Surrogate-model predictions

With ML-predicted HSE06, we obtain for N on O's site next to interstitial Cl in α-quartz GeO2 [P3121] an association energy (N_O^{••} + Cl_i^{•} → (N_O-Cl_i)^{•••}, energy cost of separating the pair) of -0.59 eV.
Calculations on the Ge–Se complex (Ge_La–Se_O) in hexagonal La2O3 [P-3m1] with ML-predicted HSE06 yield an association energy (Ge_La^{•} + Se_O^{×} → (Ge_La-Se_O)^{•}, energy cost of separating the pair) of 1.32 eV.